README: all listed values are machine-learned estimates of what the stated method would give and should not be cited as calculations or measurements. Some random noise has been added.

Property: segregation energy (dopant energy at the best interface site minus that inside the semiconductor); system: a substitutional In atom located at the Ge(001)/NiAs (NiAs type) boundary (remark: an idealized interface); surrogate r2SCAN value: about -0.72 eV.
Applied to Au(111) on TiO2-terminated SrTiO3(001) with O at 1/4 monolayer coverage between them (remark: this method failed a lab check: a work of adhesion's change between two substrates), surrogate r2SCAN+rVV10 gives the work of separation (relaxed, with the impurity staying on whichever surface gives the lower energy) as about 1.0 J/m².
Surrogate r2SCAN puts the dopant segregation energy for B at a site normally held by Si at an interface site in the Ga (α-gallium)/SiGe(001) stack (remark: an idealized interface) at -0.3 eV.
For Bi(0001) on Ta-terminated TaB2(0001) with 8.9 atoms/nm² of C where the two meet (remark: not checked against measurements), the relaxed adhesion energy (work per area to split the interface, minimized over which surface keeps the impurity) expected from surrogate r2SCAN is 0.72 J/m².
The entry for Pt incorporated on the Si sublattice next to Cd incorporated on the Si sublattice in zinc-blende SiGe (F-43m, cubic, compositionally ordered alloy) records the surrogate HSE06 E_bind (neutral pair from neutral constituents, energy cost of separating the pair) as about 0.82 eV.
The surrogate r2SCAN data give the segregation energy (energy change on moving the dopant from inside the semiconductor to its most stable interface site) for one Mo atom in an interstitial position sitting between the La5Si3 film and the Si(001) surface (remark: an idealized interface) as -1.6 eV.
The solute segregation energy (energy with the dopant at its preferred interface site less that with it in the semiconductor) obtained with surrogate r2SCAN for P on the Si sublattice placed at the VGe2-on-Si(001) interface (remark: an idealized interface) is -1.0 eV.
The E_bind for neutral pair from neutral constituents (> 0 is attractive) obtained with surrogate HSE06 for the vacancy–Cl complex (V_O–Cl_O) in copper(I) oxide (Cu₂O) (Pn3̄m, #224) is 0.5 eV.
In the case of a substitutional nitrogen impurity at the arsenic site adjacent to a substitutional rhenium impurity at the gallium site (N_{As}–Re_{Ga}) in gallium arsenide (GaAs), the complex binding energy (neutral pair from neutral constituents, isolated defects minus complex) from surrogate HSE06 is 0.5 eV.
If you need the complex binding energy (isolated defects minus complex) for neutral pair from neutral constituents for the (V_O + W_Zr) complex in ordered Hf0.5Zr0.5O2 (Pc, an ordered alloy), surrogate HSE06 gives 1.8 eV.
In the surrogate r2SCAN description of an interface between Zn and Ge(001) containing a single Pd interstitial (remark: an idealized interface), the segregation energy per atom (most stable interface position minus a position inside the semiconductor) is -2.24 eV.
For an O self-interstitial adjacent to W in an interstitial position in A-lanthanum sesquioxide, we find the surrogate HSE06 binding energy (positive if they attract) (between neutral defects) to be 3.8 eV.
